Properties predicted by machine learning for real and hypothetical materials:

Q: What does ML-r²SCAN give for a neutral missing N atom in La4Bi2PN2 in C2/m (N-rich conditions)?
A: The E_form is 1.96 eV.

Task: estimate the ML-r²SCAN result for a neutral missing O atom in SPtO4 in I4_1md (O-rich conditions).
Answer: E_form 1.84 eV

Task: estimate the ML-r²SCAN+rVV10 result for Sn3BeS5 in Pnma (T/K = 300).
Answer: phonon thermal conductivity of the isotopically pure crystal 1.24 W m⁻¹ K⁻¹

Task: estimate the ML-r²SCAN+rVV10 with HSE06 band edges result for praseodymium niobate (010) on top of triclinic HZO (001) [baddeleyite (001)] (remark: 4f levels left out).
Answer: ΔEv (film relative to the substrate) -0.33 eV

Q: What does ML-r²SCAN give for the (10-13) surface of TaWSi4 in P6422?
A: The work function is 4.48 eV.

Task: estimate the ML-r²SCAN+rVV10 result for TiOS in P2_1/c.
Answer: formation enthalpy -2.40 eV atom⁻¹

Task: estimate the ML-r²SCAN+rVV10 result for AgInSnS4 in I-4.
Answer: direction-averaged phonon thermal conductivity of the isotopically pure crystal at room temperature from the Boltzmann transport equation with r2SCAN 2.00 W m⁻¹ K⁻¹

Task: estimate the ML-r²SCAN+rVV10 result for non-crystalline hafnium barium lead oxide (Hf0.74Ba0.19Pb0.07O1.74) (remark: a learned potential made the glass).
Answer: E_form -3.55 eV atom⁻¹